At the ML-DFT-r2SCAN level, lithium tin boride (LiSnB3) in C2/c shows an estimated band-gap energy of 1.20 eV.
According to ML-r²SCAN+rVV10, MoTe2 monolayer in contact with Mo(110) has a rigid work of separation of 1.59 J/m^2.
At the ML-r²SCAN, quasi-harmonic to first order level, titanium tin arsenide (TiSnAs) in C2/m shows a mean linear thermal expansion coefficient at 300 K from r2SCAN of 12.5 ppm/°C.
At the ML-DFT-r2SCAN level, N and Bi on each other's sites in In8BiN7 in F-43m (charge: 0) shows an E_f (close antisite pair) of 0.38 eV.
According to ML-DFT-r2SCAN, OsTc in contact with a-HfO2 (remark: a learned potential made the glass) has an unrelaxed work of adhesion of 2.50 J/m^2.
At the ML-DFT-r2SCAN level, the (10-10) surface of barium niobium oxide (BaNb4O11) in P6322 (from the bulk band edges) shows an ionisation energy of 7.10 eV.
According to ML-r²SCAN and r²SCAN+rVV10, potassium technetium bromide (KTc2Br9) in R3m has a static dielectric constant ε0 of 7.1.
According to ML-DFT-r2SCAN, CdCu2GeTeS3 in Cm has a mean κ_lat at 300 K with no phonon–isotope scattering (r2SCAN phonon BTE) of 3.8 W/(m·K).
At the ML model of the study of adsorption in HSE06+D4 (starting from r²SCAN's structures) level, the (11-1) surface of Y2O4 in C2/m shows a COOH adsorption energy (HSE06+D4) of -0.33 eV.
According to ML-r²SCAN+rVV10 with HSE06 band edges, P42/mnm GeO2(110) on F-43m BeS(111)B has a valence band step from BeS to GeO2 of -2.48 eV.
According to ML-r²SCAN+rVV10, Ta3NbN6 in P63/mcm has a Drude plasma frequency of 2.09 eV.
According to ML-r²SCAN+rVV10, NpAs2 in Cmce has an enthalpy of formation of -0.94 eV per atom.
According to ML-DFT-r2SCAN, the (312) surface of TlIn3Se4 in I422 (from the bulk band edges) has an ionisation energy of 4.92 eV.
At the ML-r²SCAN+rVV10 with HSE06 band edges level, cubic Ar(100)/cubic AlP(110) shows a valence band step from AlP to Ar of -4.93 eV.
At the ML-DFT-r2SCAN level, Co3Sn7 intermetallic in Im-3m shows an electron-phonon resistivity at 300 K of 40.8 uOhm cm.
According to ML-r²SCAN+rVV10, a-Mg–Te (48 at.% Mg and 52 at.% Te) (remark: a learned potential made the glass) has a mass density of 4.29 g cm⁻³.
At the ML-r²SCAN+rVV10 level, amorphous Fe80La20 oxide (remark: a learned potential made the glass) shows a formation energy per atom (E_form) of -2.46 eV per atom.
At the ML-DFT-HSE06 level, a Si substitutional on Ga (Si_Ga) in lithium gallium tungsten oxide (LiGaW2O8) in P2/c (remark: further charges may be stable) shows a charge-state transition level (1+/0) referenced to the VBM of 3.91 eV.
At the ML-r²SCAN+rVV10 level, the (0001) surface of strontium palladium copper antimonide (SrPd4CuSb2) in R-3m shows a γ_surf of 1.07 J/m^2.
At the ML-r²SCAN+rVV10 level, the (210) surface of ordered Sn0.5Si0.5 in Fm-3m shows an E_vac − EF of 4.43 eV.
At the ML-DFT-r2SCAN level, largely disordered Al3Ru on amorphous ZrO2 with 7 O/nm² between them (remark: a learned potential made the glass; this method failed a lab check) shows an eWF of 3.58 eV.
According to ML-DFT-r2SCAN, crystalline Ta3ZrC4 on amorphous HfO2 with 7 O/nm² between them (remark: a learned potential made the glass) has an unrelaxed work of adhesion of 2.51 J/m^2.
According to ML-r²SCAN+rVV10 with HSE06 band edges, monoclinic ZrSe3(001)/cubic Si(100) has a valence band step from Si to ZrSe3 of -0.08 eV.
According to ML-r²SCAN+rVV10 with HSE06 band edges, WSe2 monolayer in contact with VN(100) (remark: this method failed a lab check) has an electron injection barrier of 0.43 eV.
According to ML-DFT-r2SCAN, Y3La9Br6N4Cl18 in P-1 has a valence-band hole effective mass of 9.7 m_e.
At the ML-r²SCAN with HSE06's shift level, amorphous tantalum zirconium oxide (Zr/(Ta+Zr) = 0.2) (remark: a learned potential made the glass; this method failed a lab check) shows an estimated band gap energy by the Tauc method of 4.70 eV.
According to an ML model of a learned potential, a-Ge–Sb–Te–Se (14 at.% Ge, 55 at.% Sb, 27 at.% Te and 4 at.% Se) has a mass density of 5.90 g cm⁻³.
According to ML-r²SCAN+rVV10, amorphous hafnium aluminum tellurium oxide (Al/(Hf+Al+Te) = 0.15, Te/(Hf+Al+Te) = 0.07) (remark: a learned potential made the glass) has a formation energy per atom (E_form) of -3.48 eV per atom.
According to ML-r²SCAN+U and HSE06, thallium chromium oxide (TlCrO4) in I4122 has a high-frequency relative permittivity of 4.42.
According to ML-r²SCAN+rVV10, the (110) surface of V2SnHg4Te3Se7 in Cmce has an ionisation energy of 5.21 eV.
At the ML-r²SCAN+U level, strontium titanium vanadium oxide (Sr2TiVO6) in C2/m shows an enthalpy of formation of -3.22 eV per atom.
At the ML-DFT-r2SCAN level, the (01-12) surface of Fe2C3N6 in R-3c shows an ionisation energy of 6.15 eV.